Estimates, from a fitted model

Columns: ML-estimated refractive index; ML-estimated static relative permittivity; ML-estimated polycrystalline bulk modulus [gigapascals]; ML-estimated energy gap [eV]
cesium manganese aluminum fluoride (Cs3Mn3AlF12) = 1.48, 7.4, 52, 6.4
O12Rb2S3Zn2 = 1.57, 6.3, 32, 6.4
HK3Se = 1.84, 8.2, 19, 3.5
As6Ba11Br2MnO27 = 1.76, 11.0, 67, 3.3
Mn7O23Sb4Sr3 = 2.11, 15.9, 120, 2.0
BCu3O7P = 1.85, 7.7, 78, 2.9
gallium iron bromide (Ga0.4Fe0.6Br3) = 2.14, 5.9, 12, 2.2
BF3I4Mn = 1.96, 5.4, 13, 2.6
F2HfMg3O4 = 1.74, 10.7, 130, 6.5
samarium gold bromide (Sm2Au5Br21) (space group P41212, #92) = 2.26, 6.8, 13, 1.8
ClCs2FeH4O4 = 1.66, 7.3, 25, 3.0
potassium zirconium chloride (K3Zr2Cl11) = 1.69, 8.2, 14, 4.5
holmium vanadium bismuth oxide (HoV2BiO8) = 2.22, 23.5, 120, 2.6
Na2NH4BrO4 = 1.52, 5.1, 20, 3.9
Ge0.75Sn0.25Br2 = 2.33, 20.2, 17, 2.9
Be3Cs2F5GaO3 = 1.52, 6.3, 48, 7.3